Properties predicted by machine learning for materials that may not exist

Compound, Symmetry, Theory, G-modulus [GPa]
Hf3Zr3V2Tc2, "I-4, #82", ML-r2SCAN, 39.7